ML-r2SCAN+rVV10 with HSE06 band edges gives 1L-ZrSe$_{2}$/ZrTe$_{2}$ (remark: this method failed a lab check) an electron barrier of 0.26 eV.

ML-r2SCAN+rVV10 with HSE06 band edges predicts that 1L-MoSe$_{2}$/Cu(100) (remark: this method failed a lab check) has an electron barrier of 0.67 eV.

ML-r2SCAN+rVV10 with HSE06 band edges predicts that 1L-SnSe$_{2}$/ZrSiSe (remark: this method failed a lab check) has an electron barrier of 0.21 eV.

ML-r2SCAN+rVV10 with HSE06 band edges gives 1L-MoSi$_{2}$N$_{4}$/Al(100) (remark: this method failed a lab check) an electron barrier of 0.65 eV.